Crystal	Space group	Functional	Theoretical density [g/cm^3]
Ni2PdSb4	R-3m	ML-DFT (r2SCAN)	8.53
Ti2FeRu4AlC2	P4/mbm	ML-DFT (r2SCAN)	8.31
CaZn2SnSeS4	Fdd2	ML-DFT (r2SCAN)	3.81
Tl2UO2I4	C2/m	ML-r2SCAN+rVV10	6.85
Ba2Ta5O9	P4/mmm	ML-DFT (r2SCAN)	10.4
Li3Mn8Fe4Ge6	P-1	ML-DFT (r2SCAN)	6.34
SrEuMg2Zn6Te10	Pm	ML-r2SCAN+rVV10	5.31
LiAt	Fm-3m	ML-DFT (r2SCAN)	6.05
K6Na2AgO2	P-3m1	ML-rev-vdW-DF2	1.78
Au8ZnAs2	C2/m	ML-DFT (r2SCAN)	14.8
La2Y4CoNiBi	C2	ML-DFT (r2SCAN)	6.34
In2PtRh	P4/mmm	ML-DFT (r2SCAN)	12.9
Ge2Zn11	Pm-3	ML-r2SCAN+rVV10	7.32
BaMnAm2S5	I4/mcm	ML-DFT (r2SCAN)	6.38
Pt9Zr	P6_3/mmc	ML-DFT (r2SCAN)	19.2
SrMnSi	Fmm2	ML-DFT (r2SCAN)	3.94